formula  space group  case  theory  remark  result
H₁₅S₂N₆O₁₂  Pccm  -  ML-r2SCAN+rVV10  -  ΔE_f -0.76 eV per atom
amorphous SiO2/HfO2 with an oxide layer of 50% Dy and 50% W  -  -  ML-r2SCAN  a learned potential made the glass; this method failed a lab check; the HfO2 is largely crystalline  ΔVt -0.214 V
CoGaSe₃  Pnma  -  ML-r2SCAN  -  α_V/3 at room temperature 9.9 ppm/°C
Ba₂CaAm₃Br₃Cl₉  P4mm  -  ML-HSE06  -  estimated band-gap energy 2.23 eV
BeZnS₂  Pmc2₁  S-on-Zn antisite, at the chemical potential limit most favorable to the defect  ML-r2SCAN with HSE06 band edges  further charges may be stable  defect formation energy at mid-gap 2.30 eV
Na₂BiAcF₈  Pmmm  -  ML-r2SCAN  -  ΔE_f -3.40 eV per atom
RhO₂ on InP(110)  -  -  ML-r2SCAN  -  γ_int -3.70 J/m2
KBe₂B₃O₇  C2/c  Br-on-O substitution  ML-HSE06  further charges may be stable  (0/1+) CTL above the VBM 4.96 eV
Cu₃Ge(100) [Pmmn] on top of SiO₂(101) [I4̄2d]  -  -  ML-r2SCAN+rVV10 with HSE06 band edges  this method failed a lab check  n-type barrier height 3.46 eV
Ca₂Co₄PdGe₃  P4̄m2  -  ML-HSE06  -  estimated band-gap energy 0.00 eV
CoNbO₄  C2/m  N-on-O substitution  ML-r2SCAN with HSE06 band edges  further charges may be stable  (1-/0) CTL above the VBM 2.13 eV
LiSrCaBe₂AlN₄  P2/m  -  ML-r2SCAN  -  ΔE_f -1.14 eV per atom
YSn₃ on GaAs(100)  -  -  ML-r2SCAN  -  γ_int 0.01 J/m2
Y3BS6  Cmc21  neutral B vacancy, B-rich  ML-r2SCAN  -  formation energy E_f 3.68 eV
BiSe₂  C2/m  Au-on-Se substitution  ML-r2SCAN+rVV10 with HSE06 band edges  further charges may be stable  (0/1+) CTL above the VBM 0.48 eV
BL NaTaBr₆  -  -  ML-r2SCAN+rVV10  this method failed a lab check  work of separation 0.223 J/m2
TmSbO4  Cmmm  -  ML-HSE06  4f levels left out  estimated band-gap energy 3.57 eV
Na₁₉Sm₁₃Co₈O₄₀  P1  -  ML-r2SCAN+rVV10, quasi-harmonic to first order  -  mean linear thermal expansion coefficient at room temperature from r2SCAN 11.5 ppm/°C
Sb₂Te₃ monolayer on a NbC(100) electrode  -  -  ML-r2SCAN+rVV10  -  unrelaxed work of adhesion 0.68 J/m2
WSSe monolayer (Se side down) on a VTe₂ electrode  -  -  ML-r2SCAN+rVV10 with HSE06 band edges  this method failed a lab check  n-type barrier height 1.49 eV
Rb₂Se(111) [Fm3̄m] on a Ba₃SiO₅(112) [I4/mcm] substrate, coincidence cell 2  -  -  ML-r2SCAN+rVV10 with HSE06 band edges  -  valence-band offset (Rb₂Se minus Ba₃SiO₅) 0.23 eV
LaGaO₃(110) [Pnma] on a LaBO₃(011) [Pnma] substrate  -  -  ML-r2SCAN+rVV10 with HSE06 band edges  -  valence-band offset (LaGaO₃ minus LaBO₃) 0.04 eV
Li8PbO6  R-3  Ho on Pb's site  ML-HSE06  further charges may be stable; 4f levels left out  (0/1+) CTL above the VBM 0.39 eV
glassy CoTaSi (atomic ratio Co:Ta:Si = 79:16:5)  -  -  ML-r2SCAN  a learned potential made the glass  dens. 10.71 g/cm3